Sc₅CoMg₂ in Pbam, orthorhombic | ML-r2SCAN meta-GGA | formation enthalpy: 0.0 eV/atom
Ba₄Ga₃Si in Pmm2, orthorhombic | ML-r2SCAN meta-GGA | formation enthalpy: -0.5 eV/atom
Zr₅O₈F₇ in C2, monoclinic | ML-r2SCAN+rVV10 | formation enthalpy: -3.6 eV/atom
SrSi₃AgP₃O₁₅ in Cc, monoclinic | ML-r2SCAN meta-GGA | formation enthalpy: -2.6 eV/atom
YTi₆V₃In₃N₁₄ in P2/m, monoclinic | ML-r2SCAN meta-GGA | formation enthalpy: -1.3 eV/atom
K2MgNp2S6 in C2/m | ML-HSE06+D3 | formation enthalpy: -1.7 eV/atom
Zr2Cu2Ge in P4/mbm | ML-r2SCAN meta-GGA | formation enthalpy: -0.4 eV/atom
Th₃Ir₂Ge₂ in Immm, orthorhombic | ML-r2SCANh | formation enthalpy: -1.0 eV/atom
Mg₂IrZn₆ in P4₂/mnm, tetragonal | ML-r2SCAN meta-GGA | formation enthalpy: -0.2 eV/atom
Hf₂Sc₂Ti₁₂Ge₁₃ in P6/mmm, hexagonal | ML-r2SCAN meta-GGA | formation enthalpy: -0.7 eV/atom
NaGdBr4 in P-1 | ML-r2SCAN+rVV10 | formation enthalpy: -2.0 eV/atom
YLu₃Cu₁₂ in Pm-3m, cubic | ML-r2SCAN+rVV10 | formation enthalpy: -0.1 eV/atom
TaAs in I41md | ML-r2SCAN+rVV10 | formation enthalpy: -0.7 eV/atom
C₁₀H₁₀Na₂O₈S₂ in P2₁/c, monoclinic | ML-r2SCAN+rVV10 | formation enthalpy: -0.7 eV/atom
ReCoOs₂ in Cmcm, orthorhombic | ML-r2SCAN meta-GGA | formation enthalpy: 0.0 eV/atom
Bi₄MgSe₇ in P-3m1, trigonal | ML-r2SCAN+rVV10 | formation enthalpy: -0.6 eV/atom